Within ML-r2SCAN+rVV10 with HSE06 band edges, I41md TaP (103) on R-3 CaPtF6 (01-12) (remark: this method failed a lab check) is found to have an n-SBH of 1.1 eV.

Within ML-r2SCAN meta-GGA, GeSSe [No. 122] is found to have a hole eff. mass of 1.2 m0.

Within ML-r2SCAN meta-GGA, a (0001)-oriented surface of CdO6TeZr [No. 149] is found to have an ionization potential of 7.4 eV.

Within ML-r2SCAN+rVV10, the F-43m GaAs (110)/Pnma Sr2Si (010) interface (remark: this method failed a lab check) is found to have a W_sep of 1.4 J/m2.

Within ML-r2SCAN meta-GGA, Al3La on amorphous Al2O3 with 2 O/nm² between them (remark: a learned potential made the glass) is found to have a work of separation with slabs frozen at the interface geometry of 2.0 J/m2.

Within ML-r2SCAN+rVV10, Ga4NbO24Ta3Ti4 [No. 6] is found to have a heat of formation of -2.9 eV per atom.

Within ML-r2SCAN+rVV10, monolayer WS2 on a Cd (0001) electrode is found to have an unrelaxed interfacial cleavage energy of 0.4 J/m2.

AlB6FeO18Sr6 [No. 148] was studied in ML-HSE06 hybrid DFT, where its optical permittivity ε_opt equals 3.1.

Within ML-DFT (PBEsol), Ba2Lu4O15Te2 [No. 128] is found to have a bulk modulus B of 135 GPa.

AlGa2V8 [No. 12] was studied in ML-r2SCAN meta-GGA, where its heat of formation equals -0.2 eV per atom.

F migration by the vacancy mechanism in MgFeF6 [C2] (charge: -1, path: the easiest) was studied in ML-r2SCAN on a learned potential's paths, where its diffusion energy barrier equals 0.5 eV.

Within ML-r2SCAN with HSE06 band edges, Cl on S's site in Li2HgSeS [R3] (in the growth that favours it most) (remark: further charges may be stable) is found to have a formation energy with the Fermi level at midgap of 0.5 eV.

Within ML-r2SCAN meta-GGA, Bi2GdInO6 [No. 143] is found to have a high-frequency dielectric constant ε_∞ (r2SCAN) of 5.1.

A neutral As vacancy in SrCo2Ge4As5 [I4/mmm] (As-rich) was studied in ML-r2SCAN meta-GGA, where its defect formation enthalpy ΔH_f equals 1.4 eV.

A (10-14)-oriented surface of NdS2Tl [No. 166] (from the bulk band edges) was studied in ML-HSE06 hybrid DFT (remark: 4f levels left out), where its ionization potential equals 4.6 eV.

Within ML-r2SCAN, quasi-harmonic to first order, ClOTl3 [No. 194] is found to have a r²SCAN orientation-averaged coefficient of linear thermal expansion at 300 K of 25 ×10⁻⁶ K⁻¹.